Neither calculated nor measured, every value below is a machine-learned model's estimate of what the named method would find. Some random noise has been added.

Method: ML-r2SCAN; property: dopant segregation energy (best interface site relative to the semiconductor interior, negative if the interface is preferred); structure: one Cl atom in an interstitial position located at the Si(001)/HfNi2Si2 boundary (remark: an idealized interface); value: about -3.73 eV.
The short answer is that the ML-r2SCAN interfacial segregation energy (energy at the preferred interface site, taking the semiconductor interior as zero) for an interface between Ta5Si3 (relaxed from COD 1528331) and Si(111) containing one Cu atom in an interstitial position (remark: an idealized interface) is -1.65 eV.
Method: ML-r2SCAN; property: solute segregation energy (energy with the dopant at its preferred interface site less that with it in the semiconductor); structure: the Mg_Si substitutional defect at the boundary between SiGe(001) and a film of OsO2 (remark: an idealized interface); value: about -3.4 eV.
For a single Ti interstitial at the plane of contact between TiGa3 and Si(001) (remark: an idealized interface), the ML-r2SCAN segregation energy (final minus initial energy as the dopant leaves the semiconductor interior for the best interface site) is -2.43 eV.
With exchange and correlation described by ML-r2SCAN, the interface segregation energy (referenced to the dopant inside the semiconductor, negative if the best interface site attracts it) for Ge occupying one Si site at the plane of contact between Cr3Ga and Si(111) (remark: an idealized interface) is 0.2 eV.
At the ML-r2SCAN level, the segregation energy (minimum dopant energy over interface sites minus its energy within the semiconductor) for one Mo atom in an interstitial position at the Si(001) face beneath a layer of RhGa (remark: an idealized interface) is -2.38 eV.
Evaluating the interface segregation energy (referenced to the dopant inside the semiconductor, negative if the best interface site attracts it) for the YGe/Si(001) heterointerface hosting one Al atom in an interstitial position (remark: an idealized interface) with ML-r2SCAN gives -2.19 eV.
[ML-r2SCAN] The bulk-to-interface segregation energy for interstitial Mo at the Nb (bcc)/Ge(111) interface (remark: an idealized interface) is -3.85 eV.
This section concerns an extra Zn atom between lattice sites at the PdSi/Ge(111) interface (remark: an idealized interface), whose segregation energy (negative when the best interface site is more stable than a site inside the semiconductor) in ML-r2SCAN is -2.31 eV.
The interface segregation energy for the Sc_i defect located at the Ge(110)/ZrSi boundary (remark: an idealized interface), according to ML-r2SCAN, is -2.98 eV.
